Neural-network predictions for possibly hypothetical materials (not simulated directly):

Calculations on the point defect V_Se× in K4MgSi2Se6 [C2] (Se-rich) with ML-r2SCAN yield an E_f of 2.74 eV.
With ML-r2SCAN, we obtain for a neutral Sn vacancy in ScZn2Sn2 [P4/nmm] (Sn-rich) an E_f of -0.03 eV.
With ML-r2SCAN, we obtain for the point defect V_Ba× in BaNbO3 [Pm-3m] (Ba-rich) an E_f of 2.82 eV.
Calculations on the point defect V_Ga× in Ti4GaAu3 [Pmm2] (Ga-rich) with ML-LDA yield an E_f of 2.63 eV.
Calculations on the point defect V_C× in ZrTi2B4C [R-3m] (C-rich) with ML-r2SCAN yield an E_f of 1.87 eV.
With ML-r2SCAN, we obtain for a neutral O vacancy in ScZr2CuO2 [P63/mmc] (O-rich) an E_f of 6.08 eV.
Calculations on the point defect V_Sn× in Tl2SnSe2 [R-3m] (Sn-rich) with ML-r2SCAN yield an E_f of 0.59 eV.
With ML-r2SCAN, we obtain for the point defect V_La× in LaCr2Al20 [Fd-3m] (La-rich) an E_f of 2.69 eV.